Estimated by a model fitted to DFT

| crystal | functional | remark | ideal work of separation [J/m^2] |
|---|---|---|---|
| HgCdTe2(100) [zincblende (110)] on PtO2(010) | ML-estimated r²SCAN+rVV10 | - | 1.5 |
| HoHg(111) on MoSe2(0001) | ML-estimated r²SCAN+rVV10 | this method failed a lab check: work of separation | 1.3 |